At the ML-DFT-r2SCAN level, Ti$_4$C$_2$AsO (P$\bar{6}$m2) shows a G-modulus of 127 GPa.

According to ML-DFT-r2SCAN, LuIr4Ag (F-43m) has a G-modulus of 85 GPa.

At the ML-DFT-r2SCAN level, Al$_2$YTa$_3$O$_{12}$ (C2/c) shows a bulk modulus of 186 GPa.

At the ML-r2SCAN+rVV10 level, Ge$_{40}$Ga$_{34}$Ba$_{26}$ glass (remark: a learned potential made the glass) shows a per-atom formation energy of -0.36 eV per atom.

At the ML-DFT-r2SCAN level, an amorphous SiO$_2$/HfO$_2$ gate stack with 75% Mo–25% Ge oxide dipole layer (remark: a learned potential made the glass; this method failed a lab check; the HfO2 is largely crystalline) shows a threshold voltage shift of -0.200 V.

At the ML-DFT-r2SCAN level, the (103) surface of LiHf2H6 (I4/mmm) shows an E$_{vac}$ − E$_F$ of 3.24 eV.

According to ML-r2SCAN+rVV10, SiO$_2$-Y$_2$O$_3$-Al$_2$O$_3$ glass (molar ratio 75.8:19.9:4.3) (remark: a learned potential made the glass) has a per-atom formation energy of -3.27 eV per atom.

According to ML-r2SCAN+rVV10 with HSE06 band edges, Ir(111) in contact with rutile-type MgF$_2$(101) has a φ$_{Bn}$ of 4.03 eV.